Machine-learning estimates, not calculations

Crystal; Theory; Remark; Work of separation W_sep [J/m2]
P-3m1 PtTe2(0001) on I4/mmm HfH2(101); ML-predicted r2SCAN+rVV10; -; 1.03
NiB(111) deposited on Cr2AlC(0001); ML-predicted r2SCAN+rVV10; -; 5.19
TbZn(111) deposited on SrMg2Bi2(10-11); ML-predicted r2SCAN+rVV10; this method failed a lab check: work of separation; 1.43
cubic ZnS(110) deposited on LiCoO2(10-14); ML-predicted r2SCAN+rVV10; -; 0.61
Mo3Ga(110) deposited on TiSb2(110); ML-predicted r2SCAN+rVV10; -; 3.6
I-42d CuGaSe2(103) on I4/mmm Ba2ZnN2(110); ML-predicted r2SCAN+rVV10; -; 0.96
GaSb(100) deposited on YInO3(10-10); ML-predicted r2SCAN+rVV10; -; 1.25
RuO2(110) deposited on Ti5Se4(110); ML-predicted r2SCAN+rVV10; -; 2.43